Estimates for ideal, clean interfaces

ML-estimated r²SCAN+rVV10 run on R-3m Bi3Se4(0001)/Fm-3m Au(111) stack finished: interfacial work of separation = 0.7 J/m^2
ML-estimated r²SCAN+rVV10 run on Fm-3m Ni(100)/P63/m Ti3Se4(11-20) stack finished: interfacial work of separation = 2.1 J/m^2
ML-estimated r²SCAN+rVV10 run on P21/m In6S7(001) on Fm-3m PbSe(111) finished: interfacial work of separation = 0.3 J/m^2
ML-estimated r²SCAN+rVV10 run on Pm-3m SrHg(110)/I4/mcm W5Si3(110) stack finished: interfacial work of separation = 2.1 J/m^2
ML-estimated r²SCAN+rVV10 run on Fm-3m Pt(100)/P63/mmc MnSb(10-10) stack finished: interfacial work of separation = 3.4 J/m^2
ML-estimated r²SCAN+rVV10 run on P-3m1 Co2AlSi2(01-11)/Pbca PdS2(001) stack (remark: this method failed a lab check: work of separation) finished: interfacial work of separation = 1 J/m^2
ML-estimated r²SCAN+rVV10 run on P-3m1 SrMg2Sb2(0001)/P4mm PbTiO3(100) stack finished: interfacial work of separation = 1.3 J/m^2
ML-estimated r²SCAN+rVV10 run on Cu(001) on top of BaO-terminated BaSnO3(001) (remark: this method failed a lab check: a work of adhesion's change between two substrates) finished: interfacial work of separation = 0.8 J/m^2
ML-estimated r²SCAN+rVV10 run on P4/mmm MnPt(110)/R-3m BaSiF6(11-20) stack (remark: this method failed a lab check: work of separation) finished: interfacial work of separation = 0.5 J/m^2
ML-estimated r²SCAN+rVV10 run on P63/mmc Re(0001)/Fm-3m Co(110) stack finished: interfacial work of separation = 4.8 J/m^2
ML-estimated r²SCAN+rVV10 run on W(110) on top of BaWO4(101) (remark: this method failed a lab check: a work of adhesion's change between two substrates) finished: interfacial work of separation = 0.6 J/m^2
ML-estimated r²SCAN+rVV10 run on Pm-3m ScAl3(110)/Fm-3m CrN(100) stack (remark: this method failed a lab check: work of separation) finished: interfacial work of separation = 2.1 J/m^2